A fitted model's guesses.

In0.5Al0.5As0.875P0.125/GaAsSb (18.75% Sb) on a (001) GaAs substrate by ML-HSE06 + spin-orbit coupling (remark: this method failed a lab check) → conduction-band edge of GaAs0.8125Sb0.1875 above that of In0.5Al0.5As0.875P0.125 -0.16 eV